Machine-learning estimates, not calculations

Formula & Space group & System & Method & Remark & Result \\
\hline
monoclinic HfO2 & P21/c & Br on O's site next to a vacancy of O & ML-hybrid DFT (HSE06) & - & pairing energy for neutral defects (positive = bound) 0.91 eV \\
3C-CSi & - & ($\mathrm{Ga_{Si}}$–$\mathrm{V_{Si}}$) defect complex & estimated hybrid DFT (HSE06) & shallow levels aren't counted & acceptor level (0/1-) below E$_c$ 1.54 eV \\
monoclinic O$_2$Zr & P2$_1$/c, No. 14 & ($\mathrm{B_{Zr}}$–$\mathrm{Cl_{O}}$) defect complex & surrogate hybrid DFT (HSE06) & shallow levels aren't counted & acceptor level (0/1-) below E$_c$ 0.29 eV \\
hexagonal La2O3 & P-3m1 & Re on La's site next to a vacancy of La & surrogate hybrid DFT (HSE06) & - & pairing energy for $\mathrm{Re_{La}}^{4+}$ + $\mathrm{V_{La}}^{3-}$ → ($\mathrm{Re_{La}}$–$\mathrm{V_{La}}$)$^{1+}$ (positive = bound) 2.11 eV \\
α-Al$_2$O$_3$ & R-3c, No. 167 & ($\mathrm{Ga_{Al}}$–$\mathrm{N_{i}}$) defect complex & surrogate hybrid DFT (HSE06) & shallow levels aren't counted & double donor level (2+/1+) above E$_v$ 1.55 eV \\
zinc-blende GaP & F-43m & In on Ga's site next to Zn on Ga's site & ML-predicted hybrid DFT (HSE06) & - & pairing energy for $\mathrm{In_{Ga}}^{0}$ + $\mathrm{Zn_{Ga}}^{1-}$ → ($\mathrm{In_{Ga}}$–$\mathrm{Zn_{Ga}}$)$^{1-}$ (positive = bound) 0.01 eV \\
wurtzite GaN & P63mc & P on N's site next to interstitial Ni & surrogate hybrid DFT (HSE06) & - & pairing energy for $\mathrm{P_{N}}^{0}$ + $\mathrm{Ni_{i}}^{1+}$ → ($\mathrm{P_{N}}$–$\mathrm{Ni_{i}}$)$^{1+}$ (positive = bound) 0.26 eV \\
rutile GeO$_2$ & P4$_2$/mnm, No. 136 & ($\mathrm{Ga_{Ge}}$–$\mathrm{Ga_{Ge}}$) defect complex & ML-hybrid DFT (HSE06) & - & pairing energy for Fermi level in the middle of the gap (positive = bound) -0.44 eV \\